At the ML-DFT (r2SCAN) level, the (010) surface of orthorhombic Ca₂OCl₂ [Ibam] shows an ionisation energy of 5.90 eV.